ML-r2SCAN+rVV10 predicts that a (102)-oriented surface of ordered Hf0.5Ti0.5O2 (space group P2_12_12) has an ionization energy of 7.54 eV.

ML-r2SCAN+rVV10 predicts that H2 O2 Pb4 S5 Sr2 (space group R-3m) has an estimated band gap E_g of 1.27 eV.

ML-r2SCAN+rVV10 gives Mg1 Mo3 S4 (space group P1) a shear modulus of elasticity of 44.4 GPa.

ML-r2SCAN predicts that Mg3Al3In4PtAu2 (space group I4/mmm) has a shear modulus of elasticity of 32.5 GPa.